A fitted model's guesses for materials that may not exist.

PdIr4InTm4 in Fm-3m was studied in ML-r2SCAN, quasi-harmonic to first order, where its mean linear thermal expansion coefficient at 300 K from r2SCAN equals 9.5 ppm/°C.
The (100) surface of Ba4InPu3O12 in Im-3m was studied in ML-r²SCAN, where its surface formation energy equals 0.96 J m-2.
Within ML-DD-RSH-CAM, Si incorporated on the B sublattice (Si_B) in takedaite (calcium orthoborate) (remark: further charges may be stable) is found to have a donor level (0/+1) above E_v of 4.93 eV.
Within ML-r2SCAN+rVV10, a-GePMgOxNy (Ge:P:Mg = 80:11:9, O:N = 64:36) (remark: a learned potential made the glass) is found to have a material density of 4.17 g/cm³.
Sc2CuO4 in P4/ncc was studied in ML-r2SCAN+U+rVV10, where its formation energy equals -2.97 eV per atom.
a-SiO2/a-HfO2 (oxide layer: 75% Cs + 25% Zr) was studied in ML-r²SCAN (remark: a learned potential made the glass; this method failed a lab check; the HfO2 is largely crystalline), where its ΔVt equals -1.700 V.
Within ML-r2SCAN with HSE06 band edges, a Li-on-Ta antisite defect (Li_Ta) in LiTaO3 (lithium tantalate) in R3c (in the growth that favours it most) (remark: further charges may be stable) is found to have a defect formation energy at mid-gap of 2.90 eV.
Within ML-r²SCAN, a-GaScSrOxNy (Ga:Sc:Sr = 57:23:20, O:N = 88:12) (remark: a learned potential made the glass) is found to have a predicted E_gap (incl. tail states) of 3.02 eV.
Within ML-r2SCAN+rVV10, In8U8Se7S in P4/nmm is found to have a modulus of rigidity (G) of 34.3 GPa.
a-SiBOxNy (Si:B = 74:26, O:N = 35:65) was studied in ML-r2SCAN with HSE06's shift (remark: a learned potential made the glass; this method failed a lab check), where its predicted Tauc bandgap E_g equals 4.76 eV.
Within ML-r2SCAN+rVV10, the (100) surface plane of C9H9ClO in Fdd2 is found to have an ionization potential (IP) of 5.39 eV.
Within ML-r²SCAN, the (111) surface of Ca3Co7As4 in C2/m is found to have a work function Φ of 3.24 eV.